Machine-learning estimates, not calculations

Within ML-estimated r2SCAN+rVV10, FeCo(110) covered by VTc(110) is found to have a work of separation W_sep of 5.12 J/m^2.

Within ML-estimated r2SCAN+rVV10, I4/m CsAgO(110) on P-3m1 SrMg2N2(10-11) is found to have a work of separation W_sep of 0.51 J/m^2.

Within ML-estimated r2SCAN+rVV10, P6/mmm ThIr5(10-10) on R-3 MgPSe3(0001) (remark: this method failed a lab check: work of separation) is found to have a work of separation W_sep of 2.2 J/m^2.

CdZnTe2(001) [zincblende (100)] covered by RuAl(100) was studied in ML-estimated r2SCAN+rVV10 (remark: this method failed a lab check: work of separation), where its work of separation W_sep equals 2.84 J/m^2.

Within ML-estimated r2SCAN+rVV10, Cu2SnTe3(101) covered by Sb(0001) is found to have a work of separation W_sep of 0.5 J/m^2.

Within ML-estimated r2SCAN+rVV10, ScPtSb(100) covered by Ti2C(100) (remark: this method failed a lab check: work of separation) is found to have a work of separation W_sep of 2.55 J/m^2.

Within ML-estimated r2SCAN+rVV10, Fm-3m LaMg3(111) on Pm-3m Sc3InN(111) is found to have a work of separation W_sep of 2.11 J/m^2.

Within ML-estimated r2SCAN+rVV10, LaMg2(100) covered by TiAl(110) is found to have a work of separation W_sep of 1.98 J/m^2.